Machine-learning estimates, not calculations

ML-predicted HSE06 run on 4H-SiC in P63mc, Bi substituting for C directly beside Ga occupying one Si site finished: association energy for Bi_C(+2) + Ga_Si(-1) → Bi_C–Ga_Si(+1) = 1.42 eV
ML-predicted HSE06 run on monoclinic Ga2O3, Mg-on-Ga substitution next to the Ga_i defect finished: binding energy (positive if they attract) (between neutral defects) = 4.17 eV
estimated HSE06 run on zincite (ZnO), Hf on Zn's site next to I on O's site finished: binding energy for Hf_Zn(+2) + I_O(+1) + 2 e⁻ → Hf_Zn–I_O(+1) = -0.94 eV
ML-estimated HSE06 run on low quartz (SiO2), Cr_i-N_i pair finished: pair binding energy at total charge -1 = 0.98 eV
ML-HSE06 run on diamond cubic Si in Fd-3m, extra Co atom between lattice sites adjacent to the Be-on-Si substitution finished: binding energy of the complex formed via Be_Si(-2) + Co_i(+1) → Be_Si–Co_i(-1) = 1.15 eV
ML-predicted HSE06 run on theta-Al2O3 in C2/m, Cu atom at an interstitial site next to a Fe interstitial finished: binding energy of the pair in charge state -1 = 0.8 eV
ML-predicted HSE06 run on cubic GaAs, first-neighbour pair formed by one Mg atom in place of a host Ga atom and the C interstitial finished: binding energy with the Fermi level at the valence band's top = 1.1 eV
surrogate HSE06 run on alpha-quartz GeO2, Ti_Ge-Ni_i pair finished: binding energy when E_F lies at the host's own trapped hole's level = 0.02 eV
ML-HSE06 run on zinc-blende InP in F-43m, single Zn atom replacing In paired with one As atom in place of a host In atom at nearest-neighbour distance finished: complex binding energy, As_In(0) + Zn_In(-1) → As_In–Zn_In(-1) = 0.06 eV
ML-HSE06 run on wurtzite GaN, Li at a Ga site paired with a Se_N substitution finished: Fermi-level-dependent binding energy at the conduction band's bottom = 1.75 eV
ML-HSE06 run on bixbyite In2O3, As_In-F_i pair finished: pair binding energy (As_In(+2) + F_i(0) → As_In–F_i(+2)) = 0.33 eV
surrogate HSE06 run on monoclinic HfO2, Re_Hf-N_i complex finished: binding energy (positive if they attract) (Re_Hf(+2) + N_i(0) → Re_Hf–N_i(+2)) = 1 eV
ML-HSE06 run on hexagonal La2O3, single H interstitial and Ni at an interstitial site on neighbouring sites finished: binding energy (positive if they attract) (between neutral defects) = 1.77 eV
ML-predicted HSE06 run on cubic Y2O3 in Ia-3, complex of a beryllium atom occupying an yttrium site and a F_O substitution finished: charge-conserving binding energy for Be_Y(0) + F_O(+1) → Be_Y–F_O(+1) = 0.65 eV
estimated HSE06 run on rutile TiO2 in P42/mnm, Nb on Ti's site next to Re on Ti's site finished: binding energy, neutral complex from neutral partners = 0.15 eV
ML-predicted HSE06 run on β-Si3N4, single Mn interstitial as a nearest neighbour of the Mg_Si substitutional defect finished: binding energy (positive if they attract) (Fermi level at the valence band's top) = 2.48 eV
estimated HSE06 run on rock-salt MgO, one Ti atom in place of a host Mg atom adjacent to the Li_i defect finished: energy released by the reaction Ti_Mg(+2) + Li_i(+1) → Ti_Mg–Li_i(+3) = -0.82 eV
ML-predicted HSE06 run on monoclinic ZrO2 in P21/c, nearest-neighbor pair of a Ni atom at an interstitial site and Mg substituting for Zr finished: complex binding energy for total charge +2 = 0.98 eV
surrogate HSE06 run on rhombohedral LaAlO3 in R-3c, substitutional Sr on the La site in the first coordination shell of C on the Al sublattice finished: binding energy of the complex formed via C_Al(+3) + Sr_La(0) → C_Al–Sr_La(+3) = 0.56 eV
surrogate HSE06 run on bulk hexagonal BN, one Ni atom in an interstitial position paired with substitutional Cl on the N site at nearest-neighbour distance finished: binding energy of the complex formed via Cl_N(+1) + Ni_i(0) → Cl_N–Ni_i(+1) = 2.11 eV
ML-HSE06 run on wurtzite AlN in P63mc, Cd_Al-S_N pair finished: fixed-charge binding energy (q = 0) = 0.77 eV
ML-predicted HSE06 run on In0.5Ga0.5As, with In and Ga in alternate (001) planes (the real alloy is mostly random), one Mn atom in place of a host Ga atom with the C-on-As substitution as its nearest neighbour finished: binding energy evaluated at mid-gap = -0.11 eV
ML-estimated HSE06 run on zinc-blende GaSb, nearest-neighbour configuration of C at a site normally held by Sb and As at a site normally held by Sb finished: pair binding energy at total charge -1 = -0.11 eV
estimated HSE06 run on HfZrO4 in Pc, first-neighbour pair formed by a single Si atom replacing Hf and Fe at a site normally held by Hf, an ordered alloy finished: binding energy of the complex formed via Fe_Hf(-2) + Si_Hf(-2) → Fe_Hf–Si_Hf(-4) = -0.23 eV
ML-predicted HSE06 run on diamond (C), P at a C site paired with a Cu_i interstitial finished: binding energy (positive if they attract) (P_C(+1) + Cu_i(0) → P_C–Cu_i(+1)) = 0.18 eV
ML-estimated HSE06 run on crystalline InGaZnO4, with Ga and Zn ordered in rows, Na_Zn-F_i pair finished: association energy for Na_Zn(0) + F_i(+1) → Na_Zn–F_i(+1) = 1.1 eV
estimated HSE06 run on zinc-blende CdTe in F-43m, Ge_Cd-I_Te complex finished: defect-pair binding energy for Ge_Cd(+2) + I_Te(+1) → Ge_Cd–I_Te(+3) = -0.77 eV
surrogate HSE06 run on SiGe, ordered as zinc blende (the real alloy is random), interstitial Be next to interstitial Fe finished: binding energy (positive if they attract) (between neutral defects) = 0.45 eV